Estimates for ideal, clean interfaces

ML-estimated r²SCAN+rVV10 gives a hexagonal NbB₂(0001)/orthorhombic TcP₃(100) stack (remark: this method failed a lab check: work of separation) an interface separation energy of 5.07 J/m².